Estimates from a network trained on simulations (not calculations):

Formula; Theory; Remark; Separation work [J/m²]
cubic SrF2 (111)/orthorhombic ZrGeTe4 (010) junction; ML-r2SCAN+rVV10; this method failed a lab check; 0.19
P63/mmc K3Bi(0001) on F-43m GaSb(100); ML-r2SCAN+rVV10; this method failed a lab check; 0.70
trigonal CaMg2N2 (10-11)/cubic TiC (100) junction; ML-r2SCAN+rVV10; this method failed a lab check; 1.42
orthorhombic Ti9Se2 (010)/orthorhombic perovskite YScO3 (110) junction; ML-r2SCAN+rVV10; this method failed a lab check; 1.92